Estimates for ideal, clean interfaces

Compound	Functional	Remark	W_sep [J/m2]
LaOF(101) grown on Ca₃SnO(110)	estimated r2SCAN+rVV10	-	0.6
Cu(110) grown on HfSe₃(101)	estimated r2SCAN+rVV10	this method failed a lab check: work of separation	1.8